SrMo$_3$(BO$_3$)$_4$ (No. 1) was studied in ML-r²SCAN+U, where its CBM effective mass equals 12 mₑ.